Learned estimates of DFT results for known or invented materials (not first-principles results)

AlTa₃N₆ (R3̄), Se on the N site (Se_N), growth conditions giving the lowest defect formation energy | ML-r2SCAN+rVV10 with HSE06 band edges (remark: further charges may be stable) | formation energy with the Fermi level at midgap: 2.13 eV
bilayer ZnPSe₃ | ML-r2SCAN+rVV10 (remark: this method failed a lab check) | work of adhesion (W_ad): 0.260 J/m^2
CuMn3 (Fm-3m) | ML-r²SCAN | modulus of rigidity: 45.4 GPa
Na₃CrO₃F₃ (R3) | ML-HSE | predicted bandgap energy: 4.27 eV